Surrogate-model predictions

- carborundum (SiC) (space group P63mc), interstitial chromium (Cr_i) diffusion, 4H, 3+ charge state: surrogate DFT-HSE06 migration barrier 3 eV